Machine-learning estimates for possibly hypothetical materials (not first-principles results)

| Formula | Space group | Case | Method | Remark | Result |
|---|---|---|---|---|---|
| MgAlSnH6 | P312 | - | ML-r2SCAN + SOC | - | valence-band spin splitting 0.78 meV |
| Pt3C2Rh | P-3m1, trigonal | - | ML-r²SCAN | - | incompressibility K 259 GPa |
| BaSnSO | P63/mmc, hexagonal | - | ML-r2SCAN+rVV10 | - | cohesive energy 4.72 eV atom⁻¹ |
| Au2NiZn | Fm-3m, cubic | - | ML-r²SCAN | - | Pugh ratio (K/G) 5.55 |
| LaPd6Sn4 | P-6m2 | - | ML-r²SCAN | - | ε2^inter(1.5 eV) 18.5 |
| La3Au3Te4 | I-43d, cubic | La antisite on the Au site (La_Au) | ML-r2SCAN+rVV10 with HSE06 band edges | further charges may be stable | (+/0) charge transition level below the CBM 0.16 eV |
| Cs3U2NpS9 | P-3m1, trigonal | - | ML-r2SCAN+rVV10 | - | Pugh ratio (K/G) 1.95 |
| Ta2Hf3Mn | R-3m, rhombohedral | - | ML-r²SCAN | - | reflectance at a wavelength of 450 nm 53.5 % |